Machine-learning estimates, not calculations

Within surrogate HSE06, a single Cu interstitial directly beside Se occupying one Si site in SiGe, ordered as zinc blende (the real alloy is random) is found to have a binding energy at E_F = the conduction band's bottom of 0.59 eV.

Within estimated r2SCAN, P migration by the vacancy mechanism in Ti (P63/mmc) (hcp, on Ti's site, paired with a vacancy of Ti) is found to have a kinetic barrier to long-range diffusion of 1.22 eV.